Surrogate-model predictions

Task: estimate the ML-predicted HSE06 result for Zn on La's site next to interstitial Li in hexagonal La2O3 (P-3m1).
Answer: pairing energy (Zn_La^{-3} + Li_i^{+1} → (Zn_La-Li_i)^{-2}, energy cost of separating the pair) 1.2 eV

Task: estimate the estimated HSE06 result for a lithium–vacancy defect pair (Li_Hf–V_Hf) in monoclinic HfO2 (P2_1/c) (remark: shallow levels aren't counted).
Answer: trap level E_t − E_v (−5/−7) 2.89 eV

Q: What does estimated HSE06 give for Zr on Al's site next to interstitial Al in wurtzite AlN (P63mc)?
A: The pairing energy (Zr_Al^{+1} + Al_i^{+2} → (Zr_Al-Al_i)^{+3}, energy cost of separating the pair) is -0.2 eV.

Task: estimate the surrogate HSE06 result for a carbon–tantalum defect pair (C_N–Ta_B) in h-BN (P6_3/mmc).
Answer: pairing energy (C_N^{-1} + Ta_B^{0} → (C_N-Ta_B)^{-1}, energy cost of separating the pair) 0.73 eV

Task: estimate the surrogate HSE06 result for a cadmium–lithium defect pair (Cd_W–Li_i) in 2H-WSe2 (remark: shallow levels aren't counted).
Answer: donor ionization energy (+1/0) 1.43 eV

Q: What does ML-predicted HSE06 give for a calcium–sulfur defect pair (Ca_Si–S_N) in β-Si3N4 (remark: shallow levels aren't counted)?
A: The trap level E_t − E_v (−1/−3) is 5.55 eV.

Q: What does surrogate HSE06 give for a lanthanum–gallium defect pair (La_Ga–Ga_i) in β-Ga2O3?
A: The pairing energy (La_Ga^{0} + Ga_i^{+1} → (La_Ga-Ga_i)^{+1}, energy cost of separating the pair) is 0.27 eV.

Q: What does estimated r²SCAN give for diffusion of the Y_Ga-V_Ga complex in zinc blende GaP (q = -3)?
A: The migration barrier is 2.3 eV.

Q: What does surrogate r²SCAN give for Mg migration by the interstitial mechanism in ZrO2 (P21/c) (monoclinic, charge 0)?
A: The migration barrier is 2.16 eV.

Task: estimate the estimated HSE06 result for F on N's site next to Se on N's site in wurtzite GaN (P63mc).
Answer: pairing energy (F_N^{0} + Se_N^{+1} → (F_N-Se_N)^{+1}, energy cost of separating the pair) 0.71 eV

Task: estimate the ML-predicted HSE06 result for Fe on Ge's site next to Sn on Ge's site in rutile GeO2 (P42/mnm) (remark: shallow levels aren't counted).
Answer: trap level E_t − E_v (+2/+1) 0.13 eV

Task: estimate the ML-estimated HSE06 result for a pair made of a chlorine atom occupying a sulfur lattice site and vanadium in an interstitial position in 2H-MoS2.
Answer: pairing energy (Fermi level in the middle of the gap, energy cost of separating the pair) 0.02 eV